Rough figures, taken from calculations and perturbed at random.

The approximate DFT-HSE06 prediction for the metastable (3+/4+) thermodynamic transition level below the conduction band edge of Be_Ga-C_O in monoclinic gallia is about 2.3 eV.
The approximate DFT-HSE06 result for the metastable (-/0) thermodynamic transition level below the conduction band edge of Al_Zr-H_i in hafnium zirconate (Pc, no. 7, alloy with ordered site occupancy) is 0.20 eV.
For reference, the approximate DFT-HSE06 metastable (4+/5+) thermodynamic transition level below the conduction band edge for N_O-P_Si in hafnon (hafnium(IV) silicate) (remark: N_O–P_Si(+5) may not be converged) is 5.31 eV.
The short answer is that the approximate DFT-HSE06 metastable (0/+) thermodynamic transition level below the conduction band edge for N on P's site next to a vacancy of In in zinc-blende InP (F-43m) (remark: N_P–v_In(+1) can rearrange into a lower defect; the host may rearrange around N_P–v_In(+1); N_P–v_In(0) can rearrange into a lower defect; the host may rearrange around N_P–v_In(0); N_P–v_In can rearrange into a lower defect) is about 0.03 eV.
For F_O-N_O in zirconium(IV) silicate (I4_1/amd, no. 141), we find the approximate DFT-HSE06 metastable (3+/4+) thermodynamic transition level below the conduction band edge to be 6.4 eV.
The approximate DFT-HSE06 prediction for the metastable (+/2+) thermodynamic transition level below the conduction band edge of F on O's site next to a vacancy of O in rutile TiO2 (P42/mnm) (remark: sensitive to the host's soft mode) is 0.5 eV.
Note that the approximate DFT-HSE06 metastable (+/2+) thermodynamic transition level below the conduction band edge for F on O's site next to interstitial H in ZrSiO4 (I41/amd) is about 1.04 eV.
The predicted metastable (0/+) thermodynamic transition level below the conduction band edge for C_N-C_N in sinoite (disilicon dinitride oxide), using approximate DFT-HSE06, is about 5.82 eV.
The predicted metastable (0/+) thermodynamic transition level below the conduction band edge for Se_As-Si_Ga in gallium monoarsenide, using approximate DFT-HSE06, is about 0.3 eV.
The approximate DFT-HSE06 result for the metastable (-/0) thermodynamic transition level below the conduction band edge of C_Al-O_i in alpha-aluminium oxide is 5.32 eV.
The metastable (0/+) thermodynamic transition level below the conduction band edge for interstitial O next to interstitial O in β-Ga2O3 (C2/m), according to approximate DFT-HSE06, is about 3.02 eV.
